Q: What does ML-r2SCAN+rVV10 give for amorphous La47Zr29Si24 oxynitride with 17% N (remark: a learned potential made the glass)?
A: The density is 5.37 g/cm³.

Task: estimate the ML-r2SCAN+rVV10 result for non-crystalline Sr0.68Sc0.26Zr0.06O0.62N0.38 (remark: a learned potential made the glass).
Answer: density 4.27 g/cm³

Task: estimate the ML-r2SCAN+rVV10 result for non-crystalline Al13Si5Te59Se23 (at.%) (remark: a learned potential made the glass).
Answer: density 4.94 g/cm³

Task: estimate the ML-r2SCAN+rVV10 result for non-crystalline (WO3)0.409(TiO2)0.339(Sc2O3)0.17(ZrO2)0.082 (remark: a learned potential made the glass).
Answer: density 5.11 g/cm³

Q: What does ML-r2SCAN+rVV10 give for amorphous Ge26Si24Te50 (remark: a learned potential made the glass)?
A: The density is 4.75 g/cm³.

Q: What does ML-r2SCAN+rVV10 give for non-crystalline (WO3)0.769(ZnO)0.205(P2O5)0.026 (remark: a learned potential made the glass)?
A: The density is 5.38 g/cm³.

Q: What does ML-r2SCAN+rVV10 give for non-crystalline Zr50Ge20Sb30 (at.%) (remark: a learned potential made the glass)?
A: The density is 6.60 g/cm³.

Q: What does ML-r2SCAN+rVV10 give for amorphous Hf76Ni16Ti8 oxide (remark: a learned potential made the glass)?
A: The density is 8.78 g/cm³.